## Ti6O(0001)/Rh2S3(100)
ML-r2SCAN+rVV10 results
remark: this method failed a lab check
work of separation: 4.07 J/m²

## CoPd6Pt (C2/m, No. 12)
ML-DFT-r2SCAN results
phonon-limited resistivity at 300 K: 10.1 μΩ cm

## melt-quenched amorphous (Ta2O5)0.449(TiO2)0.551
ML-r2SCAN+rVV10 results
remark: a learned potential made the glass
formation energy: -3.12 eV/atom

## Sr3Lu on amorphous HfSiO4
ML-DFT-r2SCAN results
remark: a learned potential made the glass; this method failed a lab check
effective work function: 3.63 eV

## melt-quenched amorphous (TeO2)0.8(PbO)0.2
ML-DFT-r2SCAN results
remark: a learned potential made the glass
static dielectric constant: 23.5

## amorphous Al86Ta14 oxide
ML-r2SCAN+rVV10 results
remark: a learned potential made the glass
density: 4.24 g/cm³

## carlfriesite (CaTe3O8), N on the O site (N_O)
ML-DFT-HSE06 results
remark: further charges may be stable
transition level above valence band (0/-1): 1.33 eV

## C14H9Cl3Si2 (P-1)
ML-r2SCAN+rVV10 results
electron effective mass: 3.8 electron masses